# Predictions of a model fitted to DFT for materials that may not exist (not simulated directly)

Eu1 La1 O3 (R-3, no. 148) by ML-DFT-r2SCAN → vibrational free energy F_vib at T = 200 K 30.6 meV atom⁻¹